Machine-learning estimates, not calculations

With ML-HSE06, we obtain for the 1NN complex of one C atom in an interstitial position with the F-on-O substitution in α-quartz SiO2 an energy lowering upon pairing, F_O(+1) + C_i(+1) → F_O–C_i(+2) of -0.72 eV.
With surrogate HSE06, we obtain for substitutional Ga on the Ge sublattice next to a Zn_Ge substitution in germanium a binding energy when E_F lies at the conduction band's bottom of -0.88 eV.
With surrogate HSE06, we obtain for a complex of substitutional tellurium on the nitrogen sublattice and interstitial hydrogen in β-Si3N4 a binding energy (positive if they attract) (between neutral defects) of 3.61 eV.
With ML-HSE06, we obtain for a C_O substitution paired with a beryllium interstitial in rock-salt MgO a binding energy of the +2 complex of 0.88 eV.
With ML-HSE06, we obtain for Cl on N's site next to Zr on Ga's site in wurtzite GaN a binding energy at E_F = mid-gap of -1.06 eV.
Calculations on the N_S-Cr_i complex in 2H-WS2 (P63/mmc) with ML-predicted HSE06 yield a pair binding energy (N_S(-1) + Cr_i(+2) → N_S–Cr_i(+1)) of 1.52 eV.
Calculations on Pt on the Si site beside a Be_Si substitution in diamond cubic Si with surrogate HSE06 yield a binding energy (positive if they attract) (between neutral defects) of 2.36 eV.
With surrogate HSE06, we obtain for a sodium interstitial beside calcium in place of one tin atom in rutile SnO2 a binding energy for all-neutral constituents of 2.79 eV.
With estimated HSE06, we obtain for the Cd vacancy in the first coordination shell of Fe at an interstitial site in zinc-blende CdTe an energy lowering upon pairing, v_Cd(0) + Fe_i(+1) → v_Cd–Fe_i(+1) of 0.97 eV.
Calculations on the Y-on-Si substitution with a single In atom replacing Si as its nearest neighbour in orthorhombic Si2N2O with ML-estimated HSE06 yield a binding energy (positive if they attract) (In_Si(-1) + Y_Si(-1) → In_Si–Y_Si(-2)) of -0.75 eV.
Calculations on a Nb_Hf substitution paired with P substituting for Si in hafnon, HfSiO4 with surrogate HSE06 yield a neutral binding energy of 2.12 eV.
With estimated HSE06, we obtain for a V_Al vacancy beside As substituting for N in wurtzite AlN (P63mc) a neutral-state association energy of 4.35 eV.